This document contains no calculations or measurements, only machine-learned estimates of what each named method would give. Some random noise has been added.

Our estimated r2SCAN estimate of the interfacial segregation energy for interstitial Hf placed at the YRh2-on-Si(001) interface (remark: an idealized interface) is -2.6 eV.
In the estimated r2SCAN description of F at an interstitial site where TaB2 (AlB2 type) meets Si(001) (remark: an idealized interface), the interfacial segregation energy is about -1.3 eV.
Estimated r2SCAN predicts the dopant segregation energy for In on a host lattice site located at the Ge(001)/Bi boundary (remark: an idealized interface) to be about -0.8 eV.
As for an interface between HfN (rock salt) and Si(110) containing a single Al atom replacing Si (remark: an idealized interface), the interface segregation energy (lowest-energy interface site minus semiconductor bulk site) with estimated r2SCAN comes out at about -1.4 eV.
Within the estimated r2SCAN approximation, the interfacial segregation energy (energy at the preferred interface site, taking the semiconductor interior as zero) for one H atom in an interstitial position located at the Si(001)/Na (bcc) boundary (remark: an idealized interface) takes the value -1.5 eV.
For reference, the estimated r2SCAN interfacial segregation energy for an interface between amorphous Y2O3 and SiGe(001) containing Sn on the Si sublattice (remark: an idealized interface; a learned potential made the glass) is -0.4 eV.
Note that the estimated r2SCAN energy of segregation (dopant at the optimal interface site minus dopant in the semiconductor) for the TaB2/Si(001) heterointerface hosting one Na atom in an interstitial position (remark: an idealized interface) is -1.8 eV.
For S on a host lattice site sitting between the Lu5Si3 (relaxed from COD 7222809) film and the Si(001) surface (remark: an idealized interface), estimated r2SCAN gives the segregation energy per dopant atom as -2.84 eV.
This section concerns substitutional Se at the interface between Zn and Si(111) (remark: an idealized interface), whose dopant segregation energy (positive if the dopant prefers the semiconductor interior to every interface site) in estimated r2SCAN is -2.01 eV.
Evaluating the interfacial dopant segregation energy for interstitial Au at the ZrOs/Si(001) interface (remark: an idealized interface) with estimated r2SCAN gives -1.9 eV.
When the B_i defect at the junction of Sc (hcp) and SiGe(001) (remark: an idealized interface) is treated with estimated r2SCAN, the segregation energy (energy change on moving the dopant from inside the semiconductor to its most stable interface site) is -3.90 eV.
At the estimated r2SCAN level, the minimum segregation energy (interface minus semiconductor interior, at the most favourable site) for a single Te atom replacing Si placed at the Bi-on-Si(111) interface (remark: an idealized interface) is -2.2 eV.
For the In_Ge substitutional defect placed at the PtIn2-on-Ge(001) interface (remark: an idealized interface), the interfacial segregation energy (energy at the preferred interface site, taking the semiconductor interior as zero) at the estimated r2SCAN level of theory is -0.8 eV.
In this work, the dopant segregation energy (positive if the dopant prefers the semiconductor interior to every interface site) for the Sc interstitial at the junction of Al and Ge(111) (remark: an idealized interface) at the estimated r2SCAN level is -1.7 eV.
The segregation energy (minimum dopant energy over interface sites minus its energy within the semiconductor) obtained with estimated r2SCAN for a single Sc interstitial at the La (fcc)/SiGe(001) interface (remark: an idealized interface) is about -2.2 eV.
The short answer is that the estimated r2SCAN interface segregation energy for substitutional As at the junction of amorphous AlO1.29N0.14 and Si(001) (remark: an idealized interface; a learned potential made the glass) is -1.0 eV.
This section concerns the P_Si substitutional defect sitting between the TaRh3 film and the Si(001) surface (remark: an idealized interface), whose interface segregation energy (lowest-energy interface site minus semiconductor bulk site) in estimated r2SCAN is -0.9 eV.
The interfacial dopant segregation energy for an interface between ScAg and SiGe(001) containing one Li atom in an interstitial position (remark: an idealized interface), according to estimated r2SCAN, is -0.98 eV.
